Estimates for ideal, clean interfaces

Formula; Theory; Interface separation energy [J/m2]
P63/mmc Tm(0001) on P6322 Ni3N(10-11); ML-estimated r2SCAN+rVV10; 4.4
Fm-3m TiN (100) covered by Pa-3 PdSb2 (100); ML-estimated r2SCAN+rVV10; 1
Pmmn Cu3Sn (001) covered by P-6m2 WC (10-10); ML-estimated r2SCAN+rVV10; 2.3
I-42d CuGaSe2 (101) covered by I4/mmm Ba2ZnN2 (110); ML-estimated r2SCAN+rVV10; 1.2